Estimates, from a fitted model

Columns: ML-estimated transverse sound velocity [m/s]; ML-estimated mean atomic volume [Å³]; ML-estimated formation enthalpy per atom [eV/atom]
Ho-Ga-Pb compound Ho₂Ga₃Pb₂: 1982 22.7 -0.51
Sn₂AsC: 2225 21.6 0.28
KYSe₂ (potassium yttrium selenide): 2428 28.6 -2.02
Cd-Ga compound CdGa₂: 1594 20.0 0.00
BiH₃ (bismuth hydride): 1261 16.32 0.28
tetragonal Al₂WO₆ (aluminum tungsten oxide) (P4₂/mnm, #136): 4785 9.64 -2.85
Zn0.99Cd0.01S (F-43m): 2793 19.83 -1.05
CdSnSb₂ (cadmium tin antimonide): 1818 33.9 -0.05
Tb3N: 2234 23.3 -0.90
MnTaS₂ (manganese tantalum sulfide): 2644 16.36 -1.04
I₃N: 1124 36.8 0.35
BaSnP₂ (barium tin phosphide): 2256 28.7 -0.70
MgTiS₃ (magnesium titanium sulfide): 3445 18.94 -1.51
CsI3Br4: 1038 39.4 -0.61
Ba-Na compound Ba₀.₁₅Na₀.₈₅: 1407 44.6 0.00
KVBP₂HS₉: 2219 21.4 -0.69